A fitted model's guesses (not first-principles results).

crystal & theory & remark & predicted Tauc gap [eV] \\
\hline
amorphous Ga42As16Se33Te9 & ML-r2SCAN with HSE06's shift & a learned potential made the glass; this method failed a lab check & 1.3 \\